| formula | symmetry | system | functional | remark | result |
|---|---|---|---|---|---|
| BeSO4·Li2O (100) | C2/c | from the bulk band edges | ML-DFT-HSE06 | - | ionization potential 8.28 eV |
| C6H2Br4InN2S4 | C2 | - | ML-DFT-HSE06 | - | predicted band gap 1.91 eV |
| BeZnGe2As4 | I-4 | Cu on Zn's site | ML-DFT-HSE06 | further charges may be stable | transition level above valence band (+1/0) 0.01 eV |
| Sr9Si4As8Pt12 (02-1) | P1 | - | ML-DFT-r2SCAN | - | surface energy 0.85 J/m2 |